These calculated values have been blurred a little, so none is exact.

In the case of a magnesium dopant on a zirconium site paired with a calcium dopant on a zirconium site in monoclinic zirconia (P2₁/c, No. 14) (remark: the host may rearrange around Ca_Zr–Mg_Zr(-1); the host may rearrange around Ca_Zr–Mg_Zr(-2)), the E_CBM - E(−1/−2) from approximate HSE06 is about 4.1 eV.
The predicted E_bind for neutral pair from neutral constituents (energy cost of separating the pair) for a nitrogen–boron divacancy in zinc-blende boron nitride (remark: v_N can rearrange into a lower defect), using approximate HSE06, is 5.56 eV.
Approximate dielectric-dependent hybrid + SOC hole barrier from LaLuO₃ into SrHfO₃ for LaLuO3/SrHfO3 on SrHfO3(001): about 0.98 eV.
The electron barrier from BaTiO₃ into Sr₀.₅Pb₀.₅Sn₀.₇₅Ti₀.₂₅O₃ that approximate dielectric-dependent hybrid + SOC assigns to BaTiO3/Sr0.5Pb0.5Sn0.75Ti0.25O3 on Sr0.5Pb0.5Sn0.75Ti0.25O3(001) (remark: this method failed a lab check: barrier for electrons) is 1.39 eV.
Next is Al in place of Ge or Si at the interface of Si on Si0.75Ge0.25(001) (1.66×10¹⁴ per cm²) (remark: the alloy is an ordered stand-in), where approximate HSE06 puts the interfacial segregation energy (Si bulk reference) at about -0.16 eV.
Note that the approximate HSE06 E_bind for neutral pair from neutral constituents (energy cost of separating the pair) for a hydrogen interstitial defect paired with a gallium dopant on a tin site in cassiterite (tin dioxide) is 3.51 eV.
In the approximate r2SCAN description of the In₀.₅Al₀.₅P/In₀.₅Ga₀.₅P(001) heterostructure with an interfacial P atom replaced by N (1.55×10¹⁴ atoms/cm²), the energy change on moving the impurity from the interior of In₀.₅Ga₀.₅P to the interior of In₀.₅Al₀.₅P is about -0.7 eV.
We report the approximate r2SCAN diffusivity activation energy EA for iridium-vacancy-assisted migration of iridium-site vanadium in fcc iridium (Fm3̄m, No. 225) as about 4.31 eV.
For Zn on Sn's site next to a vacancy of O in rutile SnO2 (P42/mnm), we find the approximate HSE06 E_bind for neutral pair from neutral constituents (energy cost of separating the pair) to be about 5.32 eV.
Approximate HSE06 | the Fe-on-Al or Fe-on-Ga substitutional defect at the interface of Al₀.₅Ga₀.₅As on (001) GaAs (1.56×10¹⁴ atoms/cm²) | change in the band discontinuities ΔEv and ΔEc (Al₀.₅Ga₀.₅As minus GaAs) | 0.0 eV
Checked the approximate r2SCAN metastable E(+1/0) - E_VBM for a silicon dopant on an indium site paired with a nitrogen dopant on an oxygen site in c-indium oxide and got about 1.33 eV.
Turning to sample 8 of the contact of amorphous Ti₀.₅₀Si₀.₅₀ on silicon with Si replaced by Ga at plane 5, site 3 (4 Si neighbours), the approximate HSE06 + SOC segregation energy relative to the bulk amounts to about -0.2 eV.
